Compound  Method  Remark  Electron barrier from the first layer into the second [eV]
junction between In0.3125Ga0.6875As0.4375P0.5625 and In0.1875Al0.25Ga0.5625As0.4375P0.5625, coherently strained to (001)-oriented GaAs  ML-HSE06+SOC  this method failed a lab check  0.3